# Machine-learning estimates for possibly hypothetical materials

crystal	symmetry	system	method	remark	result
monoclinic GeOTe	No. 14	-	ML-DFT-HSE06	-	electronic dielectric constant 6.20
hexagonal Mg	No. 194	Mn at infinite dilution	ML-DFT-r2SCAN	-	ΔH_sol (elemental solute reference) 0.44 eV
FeRu3	Pm-3m	-	ML-DFT-r2SCAN	without LO-TO splitting	ω_max(Γ) 237 cm⁻¹
monoclinic AsTe2	No. 5	Br substituting for Te, growth conditions giving the lowest defect formation energy	ML-r²SCAN+rVV10 with HSE06 band edges	further charges may be stable	formation energy ΔEf with the Fermi level at the center of the bandgap 0.92 eV
tetragonal Zr4IrCu intermetallic	No. 123	-	ML-DFT-r2SCAN	-	Drude plasma energy ħΩ_p 3.63 eV
orthorhombic SnB4O7	No. 31	Sb substituting for Sn	ML-r²SCAN with HSE06 band edges	further charges may be stable	(+/0) thermodynamic transition level above the valence band edge 3.24 eV
I-42m Ag2ZnSnS4(001) on F-43m GaSb(100), fit 2	-	-	ML-r²SCAN+rVV10 with HSE06 band edges	-	valence band offset ΔEv (positive if lower in GaSb) -1.52 eV
monoclinic Al2BaSi3O10	No. 11	neutral Si monovacancy, Si-rich limit	ML-DFT-r2SCAN	-	E_f 13.70 eV
tetragonal ZnLi2GeO4	No. 82	(100) surface	ML-r²SCAN+rVV10	-	ionisation energy 6.85 eV
FeTa2S6	Cm	(11-1) surface	an ML model of the study of adsorption in HSE06+D4 (starting from r²SCAN+rVV10's structures)	-	E_ads(O) from HSE06+D4 1.27 eV
tetragonal Al11Ga2Pd3Au6 intermetallic	No. 123	-	ML-DFT-r2SCAN	-	bulk modulus K 126 GPa
orthorhombic Hf2ZrIrN (hafnium zirconium iridium nitride)	No. 63	-	ML-DFT-r2SCAN	-	shear modulus 94 GPa
Li2Mg2Te3	Cmcm	at 300 K	ML-r²SCAN+rVV10	-	lattice thermal conductivity κl in the absence of isotopic disorder 2.18 W m⁻¹ K⁻¹
Li2S(110) (Fm-3m) on top of ZnGeN2(010) (Pna21)	-	-	ML-r²SCAN+rVV10 with HSE06 band edges	-	valence band offset ΔEv (positive if lower in ZnGeN2) -0.15 eV
hexagonal Sn2Th10Ge2As3Se3	No. 194	-	ML-r²SCAN+rVV10	-	bulk modulus K 96 GPa
hexagonal SrRh2Se4 (strontium rhodium selenide)	No. 174	-	ML-DFT-r2SCAN	-	static dielectric constant ε0 20.1